Estimates, from a fitted model

# ML-estimated bandgap [electronvolts]; ML-estimated melting point [K]; ML-estimated ΔH_f [eV/atom]; ML-estimated high-frequency permittivity
V0.29Sb0.71Se2 = 0.78, 860, -0.35, 13.8
V2AgSbS10 = 1.4, 805, -0.47, 7.2
Sr2Y2B4O11 = 6.3, 1768, -3.29, 3.11